Surrogate-model predictions

compound	system	method	neutral binding energy [eV]
monoclinic HfO2	V_Hf-V_Hf complex	estimated HSE06	1.13